Estimates for ideal, clean interfaces

Crystal; Theory; Work of separation W_sep [J/m^2]
tetragonal Mo2N(100)/orthorhombic Cu3Sn(001) interface; ML-estimated r2SCAN+rVV10; 2.6